Estimated by a model fitted to DFT

zinc-blende GaP (F-43m), S–Ti complex (S_P–Ti_Ga) by ML-estimated HSE → association energy for (S_P–Ti_Ga)^{2+} formed from S_P^{+} + Ti_Ga^{+} (energy cost of separating the pair) -0.38 eV
ZnTe (F-43m), Al_i diffusion, zinc-blende, singly negative by estimated HSE → migration barrier 0.98 eV
α-CaF2, P–F complex (P_Ca–F_i) by ML-estimated HSE → association energy for (P_Ca–F_i)^{0} formed from P_Ca^{+} + F_i^{-} (energy cost of separating the pair) 1.33 eV
m-HfO2, Li–N complex (Li_Hf–N_i) by ML-estimated HSE → association energy for Fermi level at the host's own trapped hole's level (energy cost of separating the pair) 1.93 eV